## Ca3WN4 in No. 31, niobium substituting for tungsten, growth conditions giving the lowest defect formation energy
ML-r2SCAN with HSE06 band edges results
remark: further charges may be stable
defect formation energy at mid-gap: 0.78 eV

## ZrTiRh2Bi2(001) surface in No. 6, from the bulk band edges
ML-r2SCAN results
E_vac − E_VBM: 4.13 eV

## CaMg(AsO4)F in No. 15, tellurium substituting for fluorine
ML-HSE06 results
remark: further charges may be stable
(0/-) charge transition level above the VBM: 3.90 eV

## TiNiAl in No. 63
ML-r2SCAN results
bulk modulus K: 154 GPa

## CdTe(001)/YC2 interface
ML-r2SCAN results
interfacial energy γ: -0.50 J m⁻²

## GaN(0001)/Rh2Sb interface
ML-r2SCAN with HSE06 band edges results
remark: this method failed a lab check
n-type SBH: 0.74 eV

## antimony(V) oxide(001) surface in No. 59, from the bulk band edges
ML-r2SCAN results
E_vac − E_VBM: 8.80 eV

## Li6Pd2Ag(21-31) surface in No. 166
ML-r2SCAN results
work function φ: 3.06 eV

## Pt(001)/scheelite-structured BaWO4(101)
ML-r2SCAN+rVV10 results
remark: this method failed a lab check
ideal work of separation (W_sep): 0.72 J m⁻²

## a-Al–Ga–Sn–Si–O (11.1 at.% Al, 11.1 at.% Ga, 9.6 at.% Sn, 5.2 at.% Si and 63 at.% O)
ML-r2SCAN+rVV10 results
remark: a learned potential made the glass
ΔE_form: -2.38 eV atom⁻¹

## cadmium selenate in No. 216
ML-r2SCAN results
static dielectric constant: 4.73

## a-GaGeTeSe (atomic ratio Ga:Ge:Te:Se = 18:6:49:27)
ML-r2SCAN+rVV10 results
remark: a learned potential made the glass
density ρ: 5.19 g/cc

## BaNiUO6 in No. 149
ML-HSE06 results
high-frequency relative permittivity: 4.68

## Mg2HgF6 in No. 162
ML-r2SCAN results
hole effective mass: 2.30 m_e

## β-Ga1.25Al0.75O3/β-Ga1.5In0.5O3 interface on β-Al0.5In0.25Ga1.25O3(010)
an ML model of a dielectric-dependent hybrid + spin-orbit coupling results
remark: this method failed a lab check
electron barrier from β-Al0.75Ga1.25O3 into β-In0.5Ga1.5O3: -1.21 eV

## Mo2W3Se6O9 in No. 160
ML-r2SCAN results
conduction-band effective mass: 0.84 m_e

## Zn3Sn2P4Te(103) surface in No. 22
ML-r2SCAN+rVV10 results
E_vac − E_VBM: 5.32 eV

## Ti3Al(0001)/Sc2C(01-11) stack
ML-r2SCAN+rVV10 results
remark: this method failed a lab check
separation work: 3.04 J m⁻²

## SMgSnO4 in No. 23
ML-HSE06 results
high-frequency relative permittivity: 3.60

## AlGaN2(0001)/HfC interface
ML-r2SCAN with HSE06 band edges results
remark: this method failed a lab check
n-type SBH: 2.05 eV

## a-Hf–Sr–O–N (33.2 at.% Hf, 1.8 at.% Sr, 58.5 at.% O and 6.5 at.% N)
ML-r2SCAN results
remark: a learned potential made the glass
DC dielectric constant: 19.8

## K solute in Pt at 750 K
ML-r2SCAN results
grain-boundary segregation free energy ΔG_seg: -1.26 eV

## Cs2Ti6O13(010) surface in No. 12, from the bulk band edges
ML-r2SCAN results
E_vac − E_VBM: 6.03 eV

## Mn2Fe3Al3(010) surface in No. 8
ML-r2SCAN results
work function φ: 4.57 eV

## Ag2ZnGeS4 in No. 82, aluminum substituting for zinc, growth conditions giving the lowest defect formation energy
ML-r2SCAN with HSE06 band edges results
remark: further charges may be stable
defect formation energy at mid-gap: 0.23 eV

## K(110)/TaN(10−11) (ε-TaN type)
ML-r2SCAN+rVV10 results
remark: this method failed a lab check
ideal work of separation (W_sep): 1.01 J m⁻²

## AuI3 in P-1
ML-r2SCAN+rVV10 results
conduction-band effective mass: 0.58 m_e

## Zr4Rh3Ir in No. 139
ML-r2SCAN results
shear modulus G: 29.6 GPa

## Fe6Cu in P63/m
ML-r2SCAN results
predicted E_gap: 0.00 eV

## Fe3Sc deposited on ZrO2
ML-r2SCAN results
remark: a learned potential made the glass; this method failed a lab check
WF_eff: 3.74 eV

## Ge(110)/LaYO3(100) heterointerface
ML-r2SCAN+rVV10 with HSE06 band edges results
hole barrier from Ge into LaYO3: 3.65 eV

## SrCuTeF in No. 129, cadmium substituting for strontium
ML-DD-RSH-CAM results
remark: further charges may be stable
(0/-) charge transition level above the VBM: 1.74 eV